Task: estimate the ML-r2SCAN+rVV10 result for BaBr2 (2L) (remark: this method failed a lab check).
Answer: reversible work of separation per unit interface area 0.264 J/m^2

Task: estimate the ML-r2SCAN+rVV10 result for NiI2 (2L) (remark: this method failed a lab check).
Answer: reversible work of separation per unit interface area 0.228 J/m^2